A fitted model's guesses for possibly hypothetical materials (not simulated directly)

We ran ML-r2SCAN on an Al8Mo3W3N16(0001) slab (space group P63/mmc) and found that its work function Φ is 4.7 eV.

We ran ML-HSE06 on a Sb interstitial in Al2InGa7Sb10 (space group P-43m) (remark: further charges may be stable) and found that its charge-state transition level (+1/0) referenced to the VBM is 0.5 eV.

When Ga–Sb–Se glass (53 at.% Ga, 36 at.% Sb and 11 at.% Se) is calculated with ML-r2SCAN+D3 (remark: a learned potential made the glass), the formation energy per atom is -0.2 eV atom⁻¹.

When a FeSn2Ge(011) slab (space group Cmcm) is calculated with ML-RPBE, the RPBE ΔE_ads(*H) is 0.1 eV.

We ran ML-r2SCAN on a TaAl3 contact on InGaP2 (001) and found that its interfacial energy per unit area (γ_int) is 0.9 J/m^2.

When ErIrSn (space group P-62m) is calculated with ML-r2SCAN, the E_f is -0.9 eV atom⁻¹.

When an isolated As solute atom in elemental silver (space group I4/mmm) is calculated with ML-r2SCAN, the solution energy E_sol (elemental solute reference) is 0.4 eV.

We ran ML-r2SCAN+rVV10 with HSE06 band edges on monolayer MoSSe (Se side down) on Ir(111) (remark: this method failed a lab check) and found that its n-type Schottky barrier is 1.0 eV.

When substitutional La on the Ba site in Ba5Ta4O15 (space group P-3m1) (in the growth that favours it most) is calculated with ML-r2SCAN with HSE06 band edges (remark: further charges may be stable), the formation energy with the Fermi level at midgap is -1.6 eV.

We ran ML-r2SCAN on a LiAlC(01-15) slab (space group R-3m) and found that its valence band maximum below the vacuum level is 3.2 eV.

We ran an ML model of a dielectric-dependent hybrid with spin–orbit coupling on the BiInO3–LaxBi1−xScO3 (x = 0.5) heterointerface on LaGaO3(001) (remark: this method failed a lab check) and found that its valence band offset Ev(BiInO3) − Ev(La0.5Bi0.5ScO3) is 0.0 eV.

We ran ML-r2SCAN on a-SiO2/a-HfO2 (oxide layer: 75% Ho + 25% Te) (remark: a learned potential made the glass; this method failed a lab check; the HfO2 is largely crystalline) and found that its threshold voltage shift ΔVth is -0.39 V.